These calculated values have been blurred a little, so none is exact.

The metastable charge-state transition level (+1/0) under the CBM that approximate HSE06 assigns to In on Ga's site next to interstitial F in wurtzite GaN (P63mc) (remark: In_Ga–F_i(+1) is lower with its parts further apart; In_Ga–F_i can rearrange into a lower defect; the host may rearrange around In_Ga–F_i(+1)) is 2.63 eV.
Density functional theory with approximate HSE06 puts the metastable charge-state transition level (+1/0) under the CBM for a complex of Y substituting for La and N substituting for O in hexagonal lanthanum(III) oxide (#164) at 3.4 eV.
With approximate HSE06, the metastable charge-state transition level (0/-1) under the CBM for a complex of Zn substituting for Ga and O substituting for P in GaP (gallium monophosphide) is about -0.05 eV.
We consider a complex of Cu at an interstitial site and S substituting for O in monoclinic hafnium dioxide (remark: a level of S_O–Cu_i may be missing), for which the approximate HSE06 metastable charge-state transition level (+1/0) under the CBM is about 1.2 eV.
The predicted metastable charge-state transition level (-2/-3) under the CBM for As on Si's site next to Mg on Si's site in alpha-quartz SiO2 (P3221) (remark: As_Si–Mg_Si(-3) has rearranged away from the named sites; the host may rearrange around As_Si–Mg_Si(-3); As_Si–Mg_Si(-3) may not be converged), using approximate HSE06, is about 1.56 eV.
In this work, the metastable charge-state transition level (+3/+2) under the CBM for a complex of a vacancy on the O sublattice and Si substituting for Zn in ZnO (zinc monoxide) at the approximate HSE06 level is about 1.24 eV.
We consider Mg on Hf's site next to a vacancy of O in monoclinic HfO2 (P21/c), for which the approximate HSE06 metastable charge-state transition level (+1/0) under the CBM is 4.93 eV.
Applied to a complex of C substituting for O and As substituting for Si in quartz (silicon(IV) oxide) (#154) (remark: As_Si–C_O(+4) may not be converged; As_Si–C_O can rearrange into a lower defect; the host may rearrange around As_Si–C_O(+4)), approximate HSE06 gives the metastable charge-state transition level (+4/+3) under the CBM as 6.8 eV.
If approximate HSE06 is used for a complex of W substituting for Hf and Sc substituting for Hf in ordered Hf0.5Zr0.5O2 (#7, ordered alloy) (remark: some electrons of Sc_Hf–W_Hf(-4) may be the host's own), the resulting metastable charge-state transition level (-3/-4) under the CBM is about 0.28 eV.
The entry for F on C's site next to N on C's site in 4H-SiC (P63mc) records the approximate HSE06 metastable charge-state transition level (+1/0) under the CBM as 0.88 eV.
If you need the metastable charge-state transition level (+1/0) under the CBM for Nb on Ti's site next to a vacancy of Ti in rutile TiO2 (P42/mnm) (remark: sensitive to the host's soft mode; the host may rearrange around Nb_Ti–v_Ti(+1); the host may rearrange around Nb_Ti–v_Ti(0)), approximate HSE06 gives about 2.3 eV.
We consider a complex of a vacancy on the O sublattice and a vacancy on the O sublattice in zircon-type hafnium(IV) silicate, for which the approximate HSE06 metastable charge-state transition level (-1/-2) under the CBM is 1.5 eV.
Within approximate HSE06, the metastable charge-state transition level (+3/+2) under the CBM for C on O's site next to Zr on Ga's site in β-Ga2O3 (C2/m) comes to 2.3 eV.
Density functional theory with approximate HSE06 puts the metastable charge-state transition level (-2/-3) under the CBM for Si on Hf's site next to interstitial H in HfSiO4 (I41/amd) (remark: some electrons of Si_Hf–H_i(-3) may be the host's own) at 1.2 eV.
With exchange and correlation described by approximate HSE06, the metastable charge-state transition level (-5/-6) under the CBM for a complex of Ti substituting for Hf and Sc substituting for Hf in ferroelectric orthorhombic hafnium dioxide (remark: some electrons of Sc_Hf–Ti_Hf(-6) may be the host's own; Sc_Hf–Ti_Hf(-6) may not be converged) is 0.1 eV.
Result for a vacancy of O next to interstitial H in ZrSiO4 (I41/amd) (remark: the atom fills the vacancy), approximate HSE06 level, metastable charge-state transition level (+2/+1) under the CBM: about 5.74 eV.
For the metastable charge-state transition level (-3/-4) under the CBM of a complex of antisite Si on the Hf sublattice and P substituting for Si in zircon-type hafnium(IV) silicate (remark: P_Si–Si_Hf(-4) may not be converged; the host may rearrange around P_Si–Si_Hf(-4)), approximate HSE06 yields 1.45 eV.
